Surrogate-model predictions

[estimated DFT (r2SCAN)] rock salt magnesium oxide (Fm3̄m), Mnᵢ diffusion, q=+3: migration barrier = 0.96 eV
[ML-DFT (r2SCAN)] rock salt zirconium nitride (Fm3̄m), diffusion of Zr-site Ru via Zr vacancies: migration barrier = 3.77 eV
[estimated hybrid DFT (HSE06)] wurtzite aluminum nitride, Se_{N}-V_{Al} complex: binding energy (positive if they attract) (Se_N(+1) + v_Al(+1) + h⁺ → Se_N–v_Al(+3)) = 3.78 eV
[surrogate hybrid DFT (HSE06)] HZO (Pc), Re_{Hf}-Re_{Zr} complex, ordered alloy (remark: shallow levels aren't counted): transition level above valence band (+4/+3) = 2.41 eV
[surrogate DFT (r2SCAN)] wurtzite gallium nitride (P6₃mc), Tiᵢ diffusion, q=0: migration barrier = 1.82 eV
[ML-estimated hybrid DFT (HSE06)] hexagonal boron nitride, P_{B}-Mnᵢ complex: binding energy (positive if they attract) (P_B(0) + Mn_i(+1) → P_B–Mn_i(+1)) = 1.8 eV
[estimated hybrid DFT (HSE06)] cuprite (cuprous oxide), C_{Cu}-Fe_{Cu} complex: binding energy (positive if they attract) (C_Cu(0) + Fe_Cu(0) → C_Cu–Fe_Cu(0)) = 0.69 eV
[ML-predicted DFT (r2SCAN)] α-quartz germanium dioxide (P3₁21), Sbᵢ diffusion, q=+1: migration barrier = 0.85 eV
[surrogate DFT (r2SCAN)] hcp titanium (P6₃/mmc), diffusion of Ti-site As via Ti vacancies: migration barrier = 0.92 eV
[surrogate hybrid DFT (HSE06)] monoclinic gallium oxide, Mn_{Ga}-P_{Ga} complex: binding energy (positive if they attract) (Fermi level at the conduction band's bottom) = 0.19 eV
[surrogate hybrid DFT (HSE06)] diamond cubic silicon, Nᵢ-Siᵢ complex: binding energy (positive if they attract) (N_i(-1) + Si_i(0) → N_i–Si_i(-1)) = 2.8 eV
[estimated DFT (r2SCAN)] Ge (Fd-3m), Fe migration by the interstitial mechanism, diamond-cubic, charge +3: migration barrier = 0.61 eV
[ML-hybrid DFT (HSE06)] zinc-blende GaP (F-43m), interstitial Fe next to interstitial N: binding energy (positive if they attract) (between neutral defects) = 1.33 eV
[ML-estimated hybrid DFT (HSE06)] monoclinic zirconia (P2₁/c), Niᵢ-Niᵢ complex (remark: shallow levels aren't counted): transition level above valence band (+3/+2) = 1.94 eV
[ML-hybrid DFT (HSE06)] zinc blende gallium arsenide (F4̄3m), W_{Ga}-W_{Ga} complex (remark: shallow levels aren't counted): transition level above valence band (+3/+2) = 0.11 eV
[estimated hybrid DFT (HSE06)] 4H-silicon carbide, P_{C}-Sn_{C} complex: binding energy (positive if they attract) (P_C(+1) + Sn_C(0) → P_C–Sn_C(+1)) = -0.23 eV
[estimated DFT (r2SCAN)] TaN (P-6m2), Cu migration by the vacancy mechanism, WC-type, on N's site, paired with a vacancy of N: migration barrier = 4.71 eV
[ML-predicted hybrid DFT (HSE06)] α-quartz SiO2 (P3221), S on O's site next to Te on O's site: binding energy (positive if they attract) (S_O(+1) + Te_O(+1) → S_O–Te_O(+2)) = 1.17 eV
[surrogate DFT (r2SCAN)] diamond-cubic carbon (Fd3̄m), Teᵢ diffusion, q=+1: migration barrier = 5.8 eV
[ML-predicted hybrid DFT (HSE06)] theta-Al2O3 (C2/m), B on Al's site next to a vacancy of Al: binding energy (positive if they attract) (B_Al(0) + v_Al(0) → B_Al–v_Al(0)) = 0.45 eV
[surrogate hybrid DFT (HSE06)] 2H-tungsten disulfide (P6₃/mmc), Fe_{W}-Niᵢ complex: binding energy (positive if they attract) (between neutral defects) = 0.27 eV
[ML-hybrid DFT (HSE06)] hexagonal lanthanum oxide, C_{O}-Na_{La} complex: binding energy (positive if they attract) (C_O(+6) + Na_La(-2) → C_O–Na_La(+4)) = 2.9 eV
[ML-estimated hybrid DFT (HSE06)] ZB indium phosphide, As_{In}-Na_{In} complex: binding energy (positive if they attract) (As_In(+1) + Na_In(-2) → As_In–Na_In(-1)) = 0.81 eV
[estimated hybrid DFT (HSE06)] 2H-tungsten diselenide (P6₃/mmc), C_{W}-Naᵢ complex: binding energy (positive if they attract) (C_W(0) + Na_i(+1) → C_W–Na_i(+1)) = 0.25 eV
[surrogate hybrid DFT (HSE06)] CuAu-type GaInAs₂, Sn_{In}-Zn_{In} complex, ordered alloy: binding energy (positive if they attract) (Fermi level at mid-gap) = 0.25 eV
[estimated hybrid DFT (HSE06)] wurtzite zinc oxide, F_{O}-Crᵢ complex: binding energy (positive if they attract) (between neutral defects) = 0.1 eV
[ML-hybrid DFT (HSE06)] anatase TiO2 (I41/amd), Na on Ti's site next to Nb on Ti's site: binding energy (positive if they attract) (Na_Ti(-1) + Nb_Ti(+1) → Na_Ti–Nb_Ti(0)) = 0.18 eV
[surrogate DFT (r2SCAN)] polar orthorhombic hafnium oxide (Pca2₁), Pdᵢ diffusion, q=+2: migration barrier = 2.28 eV
[estimated hybrid DFT (HSE06)] β-silicon nitride, Ge_{Si}-P_{Si} complex (remark: shallow levels aren't counted): transition level above valence band (-3/-5) = 5.65 eV
[estimated hybrid DFT (HSE06)] C-type yttrium oxide, F_{O}-W_{Y} complex (remark: shallow levels aren't counted): transition level above valence band (0/-1) = 4.8 eV
[ML-predicted hybrid DFT (HSE06)] zircon-type hafnium silicate, N_{O}-Kᵢ complex: binding energy (positive if they attract) (N_O(+1) + K_i(+1) → N_O–K_i(+2)) = 0 eV
[ML-estimated hybrid DFT (HSE06)] InGaZnO4 (P2/m), Na on Ga's site next to Sn on In's site, an ordered alloy: binding energy (positive if they attract) (Na_Ga(0) + Sn_In(+1) → Na_Ga–Sn_In(+1)) = 0.2 eV